Machine-learning estimates, not calculations

ML-estimated r2SCAN+rVV10 gives ScAlN$_2$(010) [wurtzite (10-10)] with a HgF$_2$(110) overlayer an interface separation energy of 2.87 J/m².
ML-estimated r2SCAN+rVV10 predicts that Pnma IrGe(001) on I4/mcm TiSb2(101) has an interface separation energy of 1.98 J/m².
ML-estimated r2SCAN+rVV10 gives BaSnO$_3$(100) with a Pb$_2$ZrTiO$_6$(110) [perovskite (100)] overlayer an interface separation energy of 2.72 J/m².
ML-estimated r2SCAN+rVV10 predicts that TiB(001) with a Ni$_3$Se$_2$(10$\bar{1}$1) overlayer has an interface separation energy of 3.02 J/m².
ML-estimated r2SCAN+rVV10 predicts that ScAl$_3$(110) with a ZrSi$_2$(021) overlayer has an interface separation energy of 2.52 J/m².
ML-estimated r2SCAN+rVV10 gives InTaO$_4$(010) with a Ta$_2$O$_5$(111) overlayer an interface separation energy of 1.33 J/m².
ML-estimated r2SCAN+rVV10 predicts that cubic rubidium hexachloroplatinate (111) on orthorhombic strontium zinc oxide (001) has an interface separation energy of 0.7 J/m².
ML-estimated r2SCAN+rVV10 gives ZnCN$_2$(110) with a TiB$_2$(0001) overlayer (remark: this method failed a lab check: work of separation) an interface separation energy of 2.54 J/m².